Values estimated by a neural network for materials that may not exist (not first-principles results).

We ran ML-r²SCAN on Zr3Ni2Ge4 (C2/m) and found that its RMS Fermi velocity is 3.39 ×10⁵ m/s.

We ran ML-r²SCAN on Hf2NiIr5 (Pbam) and found that its RMS Fermi velocity is 4.12 ×10⁵ m/s.

When monoclinic ZnPt$_{2}$Sr$_{8}$ (C2/m) is calculated with ML-r²SCAN, the RMS Fermi velocity is 3.09 ×10⁵ m/s.

We ran ML-r²SCAN on tetragonal Au$_{9}$Th$_{2}$Sr (P4/mmm) and found that its RMS Fermi velocity is 6.03 ×10⁵ m/s.